Estimates, from a fitted model

Columns: ML-estimated Youngs modulus [GPa]; ML-estimated volume modulus [GPa]; ML-estimated Debye temperature Θ_D [K]; ML-estimated formation enthalpy [eV per atom]; ML-estimated volume per atom [Å^3]
Sc0.53Yb1.47Ti2O7 (C2/m, No. 12) | 250, 196, 540, -3.6, 11.45
Ti0.54Ta0.3496Zr0.0304V0.08C | 490, 272, 700, -0.9, 10.66
HfNbTaTiPtC5 | 345, 265, 470, -0.65, 11.42
ErPtO2 | 160, 176, 280, -2.5, 13.83
Ti3Si0.16Ge0.84C2 | 318, 184, 730, -0.9, 12.21
ScSi3 | 170, 102, 590, -0.39, 15.98
HfZrTiNbGe5Mo | 231, 145, 380, -0.64, 16.76
AlY3Co13B17 | 336, 221, 680, -0.48, 9.58
Ta0.23Fe0.77 | 244, 195, 370, -0.11, 12.71
Zr0.41Y0.59O1.926 (Fm-3m, No. 225) | 234, 167, 560, -3.8, 12.72
TaSbCr2O8 | 287, 195, 570, -2.4, 10.74
Fe2Si3 | 302, 177, 700, -0.34, 12.12
Ba0.92Ni4Sn8.5Sb3.5 | 104, 82, 260, -0.33, 22.7
Ti0.65Ta0.1045Nb0.0055V0.24C (Fm-3m) | 470, 257, 820, -0.9, 10.21
praseodymium dititanate | 218, 169, 500, -3.6, 12.41
TiCoGe | 217, 168, 430, -0.63, 13.88
Zr0.7W0.3C | 454, 259, 660, -0.80, 12.00
Sr4IrPdO8 | 132, 115, 370, -2.3, 14.14
Ni0.884Au0.156Si1.93 | 156, 153, 440, -0.27, 13.73
YZrNiN3 | 258, 181, 530, -1.4, 11.97